# Estimates from a network trained on simulations for possibly hypothetical materials (not first-principles results)

| Crystal | Theory | Result |
|---|---|---|
| SiGe (Ge fraction 0.84375)/Si0.09375Ge0.84375Sn0.0625 heterojunction, coherently strained to (001)-oriented Si0.5Ge0.5 | ML-HSE06 + SOC | estimated band gap of Si0.15625Ge0.84375 0.8 eV |
| InP/InAlAs (In fraction 0.5) heterojunction, coherently strained to (001)-oriented ZnTe | ML-HSE06 + SOC | estimated band gap of InP 1.1 eV |
| In0.4375Ga0.5625As0.25P0.75/In0.3125Ga0.6875As0.4375P0.5625 heterojunction, coherently strained to (001)-oriented GaAs | ML-HSE06 + SOC | estimated band gap of In0.4375Ga0.5625As0.25P0.75 1.7 eV |
| In0.875Al0.125P0.9375Sb0.0625/In0.5625Al0.4375As0.5625P0.4375 on In0.5625Ga0.4375As(110) | ML-HSE06 + SOC | estimated band gap of In0.875Al0.125P0.9375Sb0.0625 1.3 eV |
| Al0.1875Ga0.8125As0.5625P0.4375/In0.25Al0.75As on Al0.375Ga0.625P(001) | ML-HSE06 + SOC | estimated band gap of Al0.1875Ga0.8125As0.5625P0.4375 1.8 eV |
| AlAsP (P fraction 0.1875)/In0.1875Ga0.8125As0.5P0.5 heterojunction, coherently strained to (110)-oriented GaAs | ML-HSE06 + SOC | estimated band gap of AlAs0.8125P0.1875 2.0 eV |
| GaAsSb (Sb fraction 0.9375)/InAsP (P fraction 0.75) heterojunction, coherently strained to (001)-oriented GaSb | ML-HSE06 + SOC | estimated band gap of GaAs0.0625Sb0.9375 0.50 eV |
| InAlP (In fraction 0.375)/In0.1875Al0.75Ga0.0625As heterojunction, coherently strained to (110)-oriented GaAs | ML-HSE06 + SOC | estimated band gap of In0.375Al0.625P 2.2 eV |